a β-Ga1.25Al0.75O3/β-Al0.75In0.5Ga0.75O3 heterostructure on a (010) β-Ga2O3 substrate was studied in an ML model of a dielectric-dependent hybrid with spin–orbit coupling (remark: this method failed a lab check), where its electron barrier from the first layer into the second equals -0.8 eV.
BaZr0.25Ge0.75O3/Sr0.5Pb0.5SnO3 on CaZr0.75Ti0.25O3(001) was studied in an ML model of a dielectric-dependent hybrid with spin–orbit coupling (remark: this method failed a lab check), where its electron barrier from the first layer into the second equals 0.1 eV.
Sr0.5Ca0.5TiO3/Ba0.5Pb0.5TiO3 on SrTiO3(001) was studied in an ML model of a dielectric-dependent hybrid with spin–orbit coupling (remark: this method failed a lab check), where its electron barrier from the first layer into the second equals -0.3 eV.
Within an ML model of a dielectric-dependent hybrid with spin–orbit coupling, a BaTi0.25Zr0.75O3/AgTaO3 heterostructure on a (001) SrTiO3 substrate (remark: this method failed a lab check) is found to have an electron barrier from the first layer into the second of -0.4 eV.
an AgNbO3/KNbO3 heterostructure on a (001) CaTiO3 substrate was studied in an ML model of a dielectric-dependent hybrid with spin–orbit coupling (remark: this method failed a lab check), where its electron barrier from the first layer into the second equals -0.1 eV.
a NaSbO3/Ag0.5Na0.5SbO3 heterostructure on a (001) SrTiO3 substrate was studied in an ML model of a dielectric-dependent hybrid with spin–orbit coupling (remark: this method failed a lab check), where its electron barrier from the first layer into the second equals -0.5 eV.
a Pb0.5Ba0.5TiO3/Na0.5K0.5TaO3 heterostructure on a (001) BaSn0.25Ti0.75O3 substrate was studied in an ML model of a dielectric-dependent hybrid with spin–orbit coupling (remark: this method failed a lab check), where its electron barrier from the first layer into the second equals 0.3 eV.
a SrGe0.25Sn0.75O3/SrHfO3 heterostructure on a (001) CaZr0.75Ti0.25O3 substrate was studied in an ML model of a dielectric-dependent hybrid with spin–orbit coupling (remark: this method failed a lab check), where its electron barrier from the first layer into the second equals 2.4 eV.
Within an ML model of a dielectric-dependent hybrid with spin–orbit coupling, a SrTiO3/SrGeO3 heterostructure on a (001) KTa0.5Nb0.5O3 substrate (remark: this method failed a lab check) is found to have an electron barrier from the first layer into the second of -1.4 eV.
a Pb0.5Sr0.5HfO3/KSbO3 heterostructure on a (001) LaGaO3 substrate was studied in an ML model of a dielectric-dependent hybrid with spin–orbit coupling (remark: this method failed a lab check), where its electron barrier from the first layer into the second equals -3.6 eV.
Within an ML model of a dielectric-dependent hybrid with spin–orbit coupling, Ba0.5Pb0.5Hf0.5Ti0.5O3/KNbO3 on BaSnO3(001) (remark: this method failed a lab check) is found to have an electron barrier from the first layer into the second of -1.2 eV.
a La0.5Bi0.5Sc0.5Y0.5O3/SrHfO3 heterostructure on a (001) SrTiO3 substrate was studied in an ML model of a dielectric-dependent hybrid with spin–orbit coupling (remark: this method failed a lab check), where its electron barrier from the first layer into the second equals 1.2 eV.
a β-Ga2O3/β-Al1.25In0.5Ga0.25O3 heterostructure on a (010) β-Al1.5Ga0.5O3 substrate was studied in an ML model of a dielectric-dependent hybrid with spin–orbit coupling (remark: this method failed a lab check), where its electron barrier from the first layer into the second equals 0.3 eV.
Within an ML model of a dielectric-dependent hybrid with spin–orbit coupling, a PbZrO3/LaY0.5Al0.5O3 heterostructure on a (001) PrScO3 substrate (remark: this method failed a lab check) is found to have an electron barrier from the first layer into the second of 2.5 eV.
a CaTi0.5Hf0.5O3/KNb0.5Ta0.5O3 heterostructure on a (001) YLuO3 substrate was studied in an ML model of a dielectric-dependent hybrid with spin–orbit coupling (remark: this method failed a lab check), where its electron barrier from the first layer into the second equals -1.3 eV.
Within an ML model of a dielectric-dependent hybrid with spin–orbit coupling, SrSn0.75Ti0.25O3/NaTa0.5Sb0.5O3 on SrZrO3(001) (remark: this method failed a lab check) is found to have an electron barrier from the first layer into the second of -0.4 eV.